Crystal & Functional & Remark & Threshold shift [V] \\
\hline
(Nd,In)Ox-inserted amorphous SiO₂/HfO₂ at a cation dose of 3.6×10¹⁴ cm⁻² (50% Nd, 50% In) & ML-r²SCAN & a learned potential made the glass; this method failed a lab check; the HfO2 is largely crystalline & -0.383 \\
amorphous SiO2/HfO2 with an oxide layer of 75% Nb and 25% Zr & ML-r²SCAN & a learned potential made the glass; this method failed a lab check; the HfO2 is largely crystalline & -0.163 \\